A fitted model's guesses for known or invented materials (not simulated directly)

1. Ba2NBr (R-3m), at 300 K: ML-r²SCAN phonon thermal conductivity parallel to c 1.2 W/(m K)